Surrogate-model predictions

Ama2 Sr2GeSe4(010) on P42/nmc ZrO2(100); ML-estimated r2SCAN+rVV10; work of separation W_sep: 0.8 J/m2
P63/mmc Cd(0001) on P-3m1 MgO2H2(0001); ML-estimated r2SCAN+rVV10 (remark: this method failed a lab check: work of separation); work of separation W_sep: 0.3 J/m2
SrPd5(0001) deposited on ErMg(110); ML-estimated r2SCAN+rVV10; work of separation W_sep: 4.1 J/m2
Fm-3m Ag(110) on Pm-3m ScF3(110); ML-estimated r2SCAN+rVV10 (remark: this method failed a lab check: work of separation); work of separation W_sep: 0.3 J/m2
BaAgP(10-10) deposited on CaGa4O7(100); ML-estimated r2SCAN+rVV10; work of separation W_sep: 1 J/m2
WN(0001) deposited on Pt3Ge2(100); ML-estimated r2SCAN+rVV10; work of separation W_sep: 4.3 J/m2
Hf2N2S(01-11) deposited on BaMoO4(101); ML-estimated r2SCAN+rVV10; work of separation W_sep: 0.8 J/m2
SnS(100) deposited on MgO(100); ML-estimated r2SCAN+rVV10; work of separation W_sep: 0.4 J/m2
Ag(100) deposited on CsAuCl3(112); ML-estimated r2SCAN+rVV10 (remark: this method failed a lab check: work of separation); work of separation W_sep: 0.9 J/m2
PdCu3(100) deposited on cubic C(100); ML-estimated r2SCAN+rVV10 (remark: this method failed a lab check: work of separation); work of separation W_sep: 4.1 J/m2
SiC(110) [F-43m] deposited on Sc2Se3(001); ML-estimated r2SCAN+rVV10; work of separation W_sep: 1 J/m2
P4/mbm Nb3B2(100) on Pmmn CuTe(001); ML-estimated r2SCAN+rVV10; work of separation W_sep: 2.4 J/m2
Hf2S(0001) deposited on YH2(111); ML-estimated r2SCAN+rVV10; work of separation W_sep: 2.3 J/m2
film of Os(0001) on ε-TaN-structured TaN(11−20); ML-estimated r2SCAN+rVV10 (remark: this method has passed no lab check, and failed one on pairs that react); work of separation W_sep: 2.8 J/m2
YCu5(10-10) deposited on monoclinic BiVO4(010); ML-estimated r2SCAN+rVV10 (remark: this method failed a lab check: work of separation); work of separation W_sep: 2.1 J/m2
HfB2(11-20) deposited on monoclinic HfO2(10-1); ML-estimated r2SCAN+rVV10 (remark: this method failed a lab check: work of separation); work of separation W_sep: 2.9 J/m2